# Machine-learning estimates for known or invented materials (not first-principles results)

ML-DFT-r2SCAN run on Ni3Zn3Ge4 (Im-3m, No. 229) finished: predicted VBM–CBM gap = 0.00 eV
ML-DFT-r2SCAN run on Li5BN4 (P4/mmm, No. 123) finished: predicted VBM–CBM gap = 1.59 eV